Estimated by a model fitted to DFT

ML-r2SCAN+rVV10 gives CsCl-type TiTc(100) on top of half-Heusler ThNiSn(100) (remark: this method failed a lab check: work of separation) a work of separation (WoS) of 3.22 J m⁻².
ML-r2SCAN+rVV10 predicts that AlB2-type ThNi2(10-11) on top of body-centered cubic Na(100) has a work of separation (WoS) of 0.85 J m⁻².
ML-r2SCAN+rVV10 predicts that Fm-3m LaS(100) on Cmcm CaAg(001) has a work of separation (WoS) of 0.86 J m⁻².
ML-r2SCAN+rVV10 predicts that hexagonal C(0001) on top of CrSi2-type TaGe2(0001) has a work of separation (WoS) of 0.71 J m⁻².
ML-r2SCAN+rVV10 predicts that Ce(111) on a La-terminated La2SiO5(010) substrate (remark: this method failed a lab check: a work of adhesion's change between two substrates) has an interfacial cleavage energy of 1.42 J m⁻².
ML-r2SCAN+rVV10 predicts that cubic SrTl(111) on top of cubic ScAl3(111) has a work of separation (WoS) of 1.76 J m⁻².
ML-r2SCAN+rVV10 gives La(001) on a 4H-structured SiC(11−20) substrate (remark: this method failed its lab check) an interfacial cleavage energy of 2.86 J m⁻².
ML-r2SCAN+rVV10 predicts that orthorhombic OsAs2(010) on top of hexagonal LiO(11-20) has a work of separation (WoS) of 0.87 J m⁻².
ML-r2SCAN+rVV10 predicts that 3C-Ag(100) on top of orthorhombic SrZnO2(001) (remark: this method failed a lab check: work of separation) has a work of separation (WoS) of 1.19 J m⁻².
ML-r2SCAN+rVV10 gives Pm-3m AuZn(111) on Immm V3B4(110) a work of separation (WoS) of 2.87 J m⁻².
ML-r2SCAN+rVV10 predicts that cubic ZnSe(100) on top of trigonal MgBe2N2(10-11) has a work of separation (WoS) of 0.58 J m⁻².
ML-r2SCAN+rVV10 gives orthorhombic NiGe(101) on top of face-centered cubic Pt(110) a work of separation (WoS) of 4.05 J m⁻².
ML-r2SCAN+rVV10 gives SiO2(001) [P41212] on top of rhombohedral InF3(10-14) a work of separation (WoS) of 2.36 J m⁻².
ML-r2SCAN+rVV10 predicts that orthorhombic Sn2S3(101) on top of cubic Si(110) has a work of separation (WoS) of 0.92 J m⁻².
ML-r2SCAN+rVV10 gives orthorhombic perovskite BaPbO3(121) on top of cubic PbSe(110) a work of separation (WoS) of 1.05 J m⁻².
ML-r2SCAN+rVV10 gives P63/mmc AuSn(10-10) on P42/mnm RuO2(101) a work of separation (WoS) of 1.34 J m⁻².